-- ML-estimated χ of Si0.73Ge0.27O2 is 1.70 electronvolts